Task: estimate the ML-HSE06 + spin-orbit coupling result for the interface of indium nitride with In0.125Al0.125Ga0.75N grown on GaN(0001) (remark: this method failed a lab check).
Answer: band offset VBM(InN) − VBM(In0.125Al0.125Ga0.75N) 0.75 eV

Task: estimate the ML-HSE06 + spin-orbit coupling result for the interface of In0.0625Ga0.9375As0.625Sb0.375 with In0.25Al0.6875Ga0.0625P grown on InP(001) (remark: this method failed a lab check).
Answer: band offset VBM(In0.0625Ga0.9375As0.625Sb0.375) − VBM(In0.25Al0.6875Ga0.0625P) 0.89 eV

Q: What does ML-HSE06 + spin-orbit coupling give for the interface of Zn0.8125Cd0.1875Se with AlAs0.75Sb0.25 grown on Al0.625Ga0.375As(001) (remark: this method failed a lab check)?
A: The band offset VBM(Zn0.8125Cd0.1875Se) − VBM(AlAs0.75Sb0.25) is -0.91 eV.

Task: estimate the ML-HSE06 + spin-orbit coupling result for Si0.125Ge0.875/Si0.5Ge0.5 on Ge(001) (remark: this method failed a lab check).
Answer: band offset VBM(Si0.125Ge0.875) − VBM(Si0.5Ge0.5) 0.21 eV

Task: estimate the ML-HSE06 + spin-orbit coupling result for the interface of GaAs0.75Sb0.25 with aluminum phosphide grown on In0.4375Ga0.5625As(001) (remark: this method failed a lab check).
Answer: band offset VBM(GaAs0.75Sb0.25) − VBM(AlP) 0.99 eV

Task: estimate the ML-HSE06 + spin-orbit coupling result for AlAs/Al0.1875Ga0.8125As0.8125Sb0.1875 on GaAs(110) (remark: this method failed a lab check).
Answer: band offset VBM(AlAs) − VBM(Al0.1875Ga0.8125As0.8125Sb0.1875) -0.81 eV

Task: estimate the ML-HSE06 + spin-orbit coupling result for the interface of magnesium sulfide with Al0.4375Ga0.5625As0.5P0.5 grown on GaAs(110) (remark: this method failed a lab check).
Answer: band offset VBM(MgS) − VBM(Al0.4375Ga0.5625As0.5P0.5) -2.28 eV

Q: What does ML-HSE06 + spin-orbit coupling give for the interface of In0.6875Ga0.3125As with Al0.375Ga0.625As grown on In0.4375Al0.5625As(001) (remark: this method failed a lab check)?
A: The band offset VBM(In0.6875Ga0.3125As) − VBM(Al0.375Ga0.625As) is 0.14 eV.